ML estimates for materials that may not exist (not simulated directly).

ML-DFT (r2SCAN) run on La2InBiO6 (P2_1/c, no. 14), neutral missing oxygen atom, in the oxygen-rich limit finished: formation energy = 4.36 eV
ML-DFT (r2SCAN) run on NbNiP (Pnma, no. 62), neutral missing nickel atom, in the nickel-rich limit finished: formation energy = 0.87 eV
ML-DFT (r2SCAN) run on Mg3Be2SiON4 (Cc, no. 9), neutral missing oxygen atom, in the oxygen-rich limit finished: formation energy = 6.89 eV
ML-r2SCAN+rVV10 run on Pt(001) on Ti-ended Ti2SC(0001) (211 MAX structure) (remark: this method failed a lab check) finished: work of separation = 6.10 J/m²
ML-r2SCAN+rVV10 with HSE06 band edges run on yttrium phosphate (100) (I4_1/amd) on ErNiSb(100) (F-43m) (remark: 4f levels left out) finished: valence offset (film less substrate) = -5.10 eV
ML-r2SCAN+U, with PBEsol+U's ε∞ run on CrTi2Mn2O8 (P1) finished: static dielectric constant = 23.8
ML-DFT (r2SCAN) run on Cu2NiPS4 (I-4, no. 82) finished: estimated band gap = 0.14 eV
ML-r2SCAN+rVV10 run on CsAsHS3 (Cm, no. 8) finished: hole mass = 1.53 m_e
an ML model of a dielectric-dependent hybrid + spin-orbit coupling run on NaNbO3/La0.5Bi0.5Sc0.5In0.5O3 on BaSnO3(001) (remark: this method failed a lab check) finished: electron barrier from the first layer into the second = 1.48 eV
ML-DFT (r2SCAN) run on (0001) NbIr3Zn12 surface (P-6m2, no. 187) finished: adsorption energy of H by r2SCAN = -0.50 eV
ML-r2SCAN+D3 run on amorphous Ge5As10Se85 (at.%) (remark: a learned potential made the glass) finished: estimated gap without tail states = 1.65 eV
ML-r2SCANh run on Cr2Hf2O7 (Pm, no. 6) finished: electronic permittivity = 4.83
ML-r2SCAN, quasi-harmonic to first order run on ScTi2SN (I4/mcm, no. 140) finished: mean linear thermal expansion at 300 K by r2SCAN = 8.3 10⁻⁶/K
ML-DFT (r2SCAN) run on amorphous Si0.62B0.32Y0.06O1.63N0.12 (remark: a learned potential made the glass) finished: static dielectric constant = 4.54
ML-r2SCAN+rVV10 run on SrNbO3(010) (Pnma) on GaO2H(100) (Pnma) (remark: this method failed a lab check) finished: work of separation = 1.52 J/m²
ML-hybrid DFT (HSE06) run on SrCaZnP2 (Cmc2_1, no. 36), antisite phosphorus on the zinc sublattice (remark: further charges may be stable) finished: transition level above valence band (+1/0) = 0.70 eV
ML-r2SCAN+U run on CaNiO2 (R-3m, no. 166), neutral missing oxygen atom, in the oxygen-rich limit finished: formation energy = 5.90 eV
ML-r2SCAN+rVV10 run on amorphous Ge33As9Te10Se48 (at.%) (remark: a learned potential made the glass) finished: density = 4.57 g/cm³
ML-r2SCAN+U+rVV10 and PBEsol+U run on CuScSnTe3 (Pnma, no. 62) finished: electronic permittivity = 18.8
ML-DFT (r2SCAN) run on ZnCN2 (Pna21) finished: bulk modulus = 102 GPa
ML-r2SCAN+D3 run on amorphous As15Sb23Te45Se17 (at.%) (remark: a learned potential made the glass) finished: formation energy = 0.01 eV/atom
ML-DFT (r2SCAN) run on amorphous Fe76Ba3B21 (at.%) (remark: a learned potential made the glass) finished: density = 7.04 g/cm³
ML-DFT (r2SCAN) run on TiTm2 (P6/mmm), neutral Ti vacancy, Ti-rich finished: formation energy = 1.62 eV
ML-r2SCAN with HSE06 band edges run on Hg2Ge2AsP3 (C2, no. 5), lithium-on-mercury substitution (remark: further charges may be stable) finished: transition level above valence band (0/-1) = 0.00 eV
ML-DFT (r2SCAN) run on (0001) GdZr2Co9 surface (R-3m, no. 166) finished: work function = 3.11 eV
ML-DFT (r2SCAN) run on La2Zn4SnSb (Immm, no. 71) finished: plasma frequency = 3.42 eV
an ML model of the study of a defect (r2SCAN+rVV10, against HSE06's band edges) run on PtGeSb (Pbca, no. 61), interstitial nitrogen (remark: further charges may be stable) finished: defect's formation energy in mid-gap, under the growth that favours it = 4.30 eV
ML-r2SCAN+rVV10 run on amorphous As85Ti15 oxynitride with 19% N (remark: a learned potential made the glass) finished: Young's modulus = 58 GPa
ML-r2SCAN+rVV10 run on LiTeO2Br (P21/m) finished: estimated band gap = 2.79 eV
ML-r2SCAN+rVV10 with HSE06 band edges run on BiGaO3(010) (Pcca) covered by trinickel phosphide (101) (I-4) (remark: this method failed a lab check) finished: electron barrier = 0.99 eV
ML-DFT (r2SCAN) run on CaTiSi3 (I4mm) finished: bulk modulus = 88 GPa
ML-r2SCAN+rVV10 with HSE06 band edges run on Au(111) on B2O3(01−11) (trigonal boria structure) finished: electron barrier = 3.85 eV